Source of all values: a machine-learned model estimating the named method's output, not calculations or measurements. Some random noise has been added.

The ML-predicted DFT (r2SCAN) functional places the interface segregation energy (lowest-energy interface site minus semiconductor bulk site) for one N atom in an interstitial position at the interface between TaS2 and Si(100) (remark: an idealized interface) at -0.60 eV.
We report the ML-predicted hybrid DFT (HSE06) binding energy for neutral defects (positive means attraction) for Pd_i-Mg_Ge in zinc-blende SiGe (ordered mixed crystal) as 2.1 eV.
For interstitial Sc adjacent to interstitial Ta (Sc$_{i}$–Ta$_{i}$) in 2H-MoS$_2$, the ML-predicted hybrid DFT (HSE06) pair binding energy (positive if bound) for neutral pair from neutral constituents is 0.20 eV.
In the ML-predicted DFT (r2SCAN) description of the Tl(0001)/SnO2-terminated BaSnO3(001) interface with F at 0.32 monolayer coverage (remark: not checked against measurements), the relaxed adhesion energy (work per area to split the interface, minimized over which surface keeps the impurity) is 1.0 J m⁻².
The pair binding energy for neutral defects (energy cost of separating the pair) obtained with ML-predicted hybrid DFT (HSE06) for the (O_{F} + Ni_{i}) complex in CaF2 (Fm-3m) is about 6.33 eV.
The entry for a film of Au(001) on IrSi(011) with 1/3 ML of C at the interface (remark: not checked against measurements) records the ML-predicted DFT (r2SCAN) relaxed interfacial work of separation as 1.4 J m⁻².
With the ML-predicted hybrid DFT (HSE06) functional, the binding energy of the complex (neutral defects, energy released on pairing) for the Mn–Zr complex (Mnᵢ–Zr_Ge) in diamond-cubic Ge works out to about 2.0 eV.
Note that the ML-predicted r²SCAN+rVV10 film-substrate work of separation (including relaxation, with the impurity remaining on the surface where it is more stable) for a film of Na(110) on N-terminated ε-TaN-type TaN(11-21) with 2.9 Mg atoms per square nanometre at the interface (remark: this method has passed no lab check, and failed one on pairs that react) is 1.0 J m⁻².
Checked the ML-predicted DFT (r2SCAN) segregation energy (best interface site versus semiconductor bulk, negative values favour pile-up) for an interface between Rh and Si(100) containing interstitial vanadium (remark: an idealized interface) and got -2.66 eV.
In the case of a vacancy of Te next to interstitial Cu in ZnTe (F-43m), the pairing energy (neutral pair from neutral constituents, > 0 is attractive) from ML-predicted hybrid DFT (HSE06) is 1.2 eV.
For a vacancy with two In and one Se on neighbouring lattice sites in Ge (germanium), we find the ML-predicted hybrid DFT (HSE06) total association energy (energy released when the vacancy and all dopants come together, all species neutral) to be 4.6 eV.
For the relaxed work of separation (cost per unit area of detaching the film, with the impurity on the more favourable face) for a film of Cr(110) on La2O3(0001) with a sheet density of 6.5e14 F atoms per cm² at the interface (remark: this method failed a lab check: a work of adhesion's change between two substrates), the ML-predicted r²SCAN+rVV10 value is 1.6 J m⁻².
